# Predictions of a model fitted to DFT for materials that may not exist

KSrBiTeO6 (P-1), (1-21) surface by ML-r2SCAN+U -> E_vac − E_VBM 5.6 eV
C10H14CdN8O2(010) slab (P-1, no. 2) by ML-r²SCAN -> E_vac − E_VBM 6.3 eV
Zn3InPSe3 (R3m), (11-20) surface by ML-r²SCAN -> E_vac − E_VBM 5.7 eV
Ac2ZnPtO6(011) slab (P2_1/c, no. 14) by ML-r²SCAN -> E_vac − E_VBM 4.2 eV
Bi2CdO4(103) slab (I4/mmm, no. 139) by ML-r2SCAN+U+rVV10 -> E_vac − E_VBM 5.2 eV
K2Ca5F12(01-15) slab (R-3m, no. 166) by ML-r2SCAN+rVV10 -> E_vac − E_VBM 7.5 eV
SrZnSnIrSbO8 (P21), (10-1) surface by ML-r²SCAN -> E_vac − E_VBM 4.7 eV
BaIn2Se4(101) slab (Fddd, no. 70) by ML-r2SCAN+rVV10 -> E_vac − E_VBM 5.9 eV
Cu4FeIn3Te8(111) slab (P-4, no. 81) by ML-r2SCAN+rVV10 -> E_vac − E_VBM 5.0 eV
PbPr2S4(001) slab (I-42d, no. 122) by ML-r²SCAN (remark: 4f levels left out) -> E_vac − E_VBM 5.3 eV
BiOCl(104) slab (P4/nmm, no. 129) by ML-r2SCAN+rVV10 -> E_vac − E_VBM 7.0 eV
Pr2SnSi2S8(010) slab (Cc, no. 9) by ML-r2SCAN+rVV10 (remark: 4f levels left out) -> E_vac − E_VBM 5.8 eV
BeSnSi2As2(1-11) slab (P1, no. 1) by ML-r²SCAN -> E_vac − E_VBM 5.0 eV
Rb2Ti2O5(001) slab (C2/m, no. 12) by ML-r2SCAN+rVV10 -> E_vac − E_VBM 5.0 eV
Zr5O2S8 (C2/m), (40-1) surface by ML-r²SCAN -> E_vac − E_VBM 6.5 eV
Y2MgNSe2F(-121) slab (P-1, no. 2) by ML-r²SCAN -> E_vac − E_VBM 5.1 eV
Te2Se3Br(11-1) slab (P-1, no. 2) by ML-r2SCAN+rVV10 -> E_vac − E_VBM 5.7 eV
Sr2CdP2(130) slab (Cmc2_1, no. 36) by ML-r²SCAN -> E_vac − E_VBM 3.3 eV
Na2RhRuO4(110) slab (Pmn2_1, no. 31) by ML-r²SCAN -> E_vac − E_VBM 2.8 eV
CdAcSbTe(11-20) slab (R3m, no. 160) by ML-r2SCAN+rVV10 -> E_vac − E_VBM 4.4 eV
MnIBr(0001) slab (P-3m1, no. 164) by ML-r2SCAN+rVV10 -> E_vac − E_VBM 6.2 eV
BaTeO4(100) slab (P2_1/c, no. 14) by ML-r2SCAN+rVV10 -> E_vac − E_VBM 5.4 eV
GdHf3Ta3Mo3O24(11-20) slab (P6_3/mmc, no. 194) by ML-r2SCAN+rVV10 -> E_vac − E_VBM 7.6 eV
Mg4BeTe5(210) slab (I-4, no. 82) by ML-r²SCAN -> E_vac − E_VBM 6.0 eV